Estimated by a model fitted to DFT

ML-r2SCAN+rVV10 predicts that fcc Al(100) grown on tetragonal LaOCl(001) (remark: this method failed a lab check: work of separation) has a work of separation per unit area of 0.31 J/m^2.

ML-r2SCAN+rVV10 gives tetragonal K2UO4(001) grown on rhombohedral Ba3Nb2O8(0001) a work of separation per unit area of 0.51 J/m^2.

ML-r2SCAN+rVV10 gives C15 NdMg2(110) grown on fcc Al(110) a work of separation per unit area of 2.06 J/m^2.

ML-r2SCAN+rVV10 predicts that D0a TaNi3(010) grown on bcc Na(110) has a work of separation per unit area of 1.68 J/m^2.

ML-r2SCAN+rVV10 predicts that I41md NbP(001) on P212121 Ag2GeO3(001) (remark: this method failed a lab check: work of separation) has a work of separation per unit area of 3.28 J/m^2.

ML-r2SCAN+rVV10 predicts that cubic Cu3Au(100) grown on cubic ZrRu(110) has a work of separation per unit area of 4.04 J/m^2.

ML-r2SCAN+rVV10 predicts that hexagonal Pd2Ge(11-21) grown on TiSi2-type RuAl2(111) (remark: this method failed a lab check: work of separation) has a work of separation per unit area of 2.9 J/m^2.

ML-r2SCAN+rVV10 predicts that rhombohedral Pt3Te4(0001) grown on cubic BeS(111)A (remark: this method failed a lab check: work of separation) has a work of separation per unit area of 0.38 J/m^2.

ML-r2SCAN+rVV10 predicts that trigonal SiTe2(10-10) grown on cubic SrTiO3(100) (remark: this method failed a lab check: work of separation) has a work of separation per unit area of 0.38 J/m^2.

ML-r2SCAN+rVV10 predicts that tetragonal W5Si3(101) grown on bcc Nb(110) has a work of separation per unit area of 4.54 J/m^2.

ML-r2SCAN+rVV10 gives tetragonal TiAl(110) grown on D0a TaNi3(001) a work of separation per unit area of 4.07 J/m^2.

ML-r2SCAN+rVV10 gives cubic SrTiO3(100) grown on rhombohedral Al4C3(0001) a work of separation per unit area of 1.82 J/m^2.

ML-r2SCAN+rVV10 predicts that rock-salt NdS(100) grown on cubic SrTiO3(110) (remark: this method failed a lab check: work of separation) has a work of separation per unit area of 1.27 J/m^2.

ML-r2SCAN+rVV10 gives cubic LaRh2(100) grown on monoclinic Pd7Se2(10-1) a work of separation per unit area of 3.49 J/m^2.

ML-r2SCAN+rVV10 predicts that trigonal MgBe2N2(0001) grown on cubic C(111) has a work of separation per unit area of 2.76 J/m^2.

ML-r2SCAN+rVV10 predicts that cubic SiGe(110) grown on cubic SiC2N4(110) has a work of separation per unit area of 0.67 J/m^2.